According to ML-r2SCAN with HSE06 band edges, the point defect F_S in orthorhombic Ag3PS4 (Pmn2_1) (at the chemical potential limit most favorable to the defect) (remark: further charges may be stable) has an energy of defect formation with the Fermi level at the gap centre of 1.12 eV.
According to an ML model of the study of a defect (r2SCAN+rVV10, against HSE06's band edges, with one trapped carrier's self-interaction removed), the point defect Li_Mg in trigonal Mg6PdHf5Br36 (P321) (remark: further charges may be stable) has a mid-gap defect formation energy in the most favourable chemical-potential limit of 0.69 eV.